Learned estimates of DFT results for possibly hypothetical materials (not simulated directly).

1. Si27.2Al7.2Sr1.8O57.4N6.4 glass: ML-r²SCAN (remark: a learned potential made the glass) predicted band gap (tail states included) 4.1 eV
2. gallium-germanium-arsenic glass (15 at.% Ga, 47 at.% Ge and 38 at.% As): ML-r2SCAN+D3 (remark: a learned potential made the glass) predicted Eg (without band tails) 1.4 eV
3. silicon-antimony-selenium-sulfur glass (9 at.% Si, 20 at.% Sb, 59 at.% Se and 12 at.% S): ML-HSE (remark: a learned potential made the glass) predicted Eg (without band tails) 2.0 eV
4. Si18.3Sr16Ta4.7O54.3N6.7 glass: ML-r²SCAN (remark: a learned potential made the glass) predicted band gap (tail states included) 3.6 eV